These calculated values have been blurred a little, so none is exact.

Turning to P on Te's site next to a vacancy of Te in zinc-blende CdTe (F-43m) (remark: the host may rearrange around P_Te–v_Te(-1)), the approximate hybrid DFT (HSE06) metastable (1-/0) acceptor level above the valence band amounts to about 0.88 eV.
Density functional theory with approximate hybrid DFT (HSE06) puts the (2-/1-) double acceptor level above the valence band for Sc on Si's site next to a vacancy of Si in 4H-SiC (P63mc) (remark: Sc_Si–v_Si(-1) can rearrange into a lower defect; Sc_Si–v_Si(-2) can rearrange into a lower defect; Sc_Si–v_Si can rearrange into a lower defect) at about 1.7 eV.
Approximate HSE06 + spin-orbit coupling predicts the valence band offset E_v(first layer) − E_v(second layer) for the interface of InAsP (P content 56.25%) with In0.8125Ga0.1875As0.3125P0.6875 grown on InAs0.1875P0.8125(001) to be about 0.14 eV.
Checked the approximate DFT (r2SCAN) (1-/0) acceptor level above the valence band for C on Al's site next to Ti on Al's site in alpha-Al2O3 (R-3c) (remark: C_Al–Ti_Al(0) has rearranged away from the named sites; C_Al–Ti_Al(-1) has rearranged away from the named sites) and got 4.66 eV.
With exchange and correlation described by approximate r2SCAN+rVV10 with HSE06 band edges, the valence band offset E_v(bottom layer) − E_v(top layer) for the 2D heterostructure GaGeTe/HfSeS (remark: this method failed a lab check: barrier for holes) is about -0.56 eV.
In this work, the GB segregation free energy for La in Ag at 500 K at the approximate DFT (r2SCAN) level is about -1.0 eV.
Based on approximate hybrid DFT (HSE06), the complex binding energy (neutral defects, energy cost of separating the pair) for a defect pair of a germanium dopant on a silicon site and a hafnium dopant on a silicon site in β-silicon nitride is estimated at about -0.35 eV.
The E(d = 4.02 Å) − E(nearest pair) for q = -4 (lowest found) for a defect pair of a barium dopant on a hafnium site and a carbon dopant on an oxygen site in m-hafnium dioxide, according to approximate DFT (r2SCAN), is -0.89 eV.
